Values estimated by a neural network for possibly hypothetical materials (not calculations)

compound; method; remark; static relative permittivity ε_r
Te0.42Ta0.32S0.26 glass; ML-DFT (r2SCAN); a learned potential made the glass; 19.5